Estimates for ideal, clean interfaces

* rhombohedral AlF3(10-14) with a tetragonal BaHI(001) overlayer: ML-estimated r2SCAN+rVV10 work of separation 0.4 J/m²
* Fm-3m Fe3Al(111) on F-43m BeTe(111)A: ML-estimated r2SCAN+rVV10 (remark: this method failed a lab check: work of separation) work of separation 2.3 J/m²
* hexagonal SrIn2P2(0001) with a tetragonal MoO2(100) overlayer: ML-estimated r2SCAN+rVV10 (remark: this method failed a lab check: work of separation) work of separation 1.4 J/m²
* tetragonal TiAl3(001) with a CaCu5-type ThIr5(10-10) overlayer: ML-estimated r2SCAN+rVV10 work of separation 4.8 J/m²
* orthorhombic SrZrO3(101) with a tetragonal BaWO4(001) overlayer: ML-estimated r2SCAN+rVV10 work of separation 1.3 J/m²
* CsCl-type LiTl(100) with a fcc Rh(111) overlayer: ML-estimated r2SCAN+rVV10 work of separation 2.8 J/m²
* orthorhombic CoGe2(110) with a L12 ThRh3(110) overlayer: ML-estimated r2SCAN+rVV10 work of separation 4.2 J/m²
* orthorhombic CaAg(001) with a hexagonal Zn(0001) overlayer: ML-estimated r2SCAN+rVV10 work of separation 1.6 J/m²